Estimates, from a fitted model

Columns: ML-estimated volume per atom V₀ [Å³]; ML-estimated bulk modulus [gigapascals]
VP3H13C6Cl6: 14.19 10
Sn₃K₂Br₂F₆: 22.1 19
Li₂SrS₂O₈: 12.37 46
ZnB₂Se₄: 18.87 66
PH₁₀C₄S₂I₃: 16.55 9
Pb₂NaHS₂O₇: 14.35 33
BaRbPS₃: 29.1 23
Ni₂CaP₂O₈: 11.05 100
AlSr₂K₂P₃O₁₂: 13.62 62
EuCeRbH₂O₂ (I4/mmm, no. 139): 17.51 45
WLaO₄Cl (Pc, no. 7): 15.91 66
Ge₂O₆PbZn: 13.03 90
InSmBa₂S₅: 26.8 51
TlRb₂H: 35.2 11
Dy₂LiBr₇: 29.5 20
Mn₃S₀.₃₈Ag₀.₆₂N₀.₉₄: 12.81 120